Estimates for ideal, clean interfaces

When P4/nmm Ba2OTe(001) on P21/m HfSe3(10-1) is calculated with surrogate r²SCAN+rVV10, the work of separation is 0.41 J/m².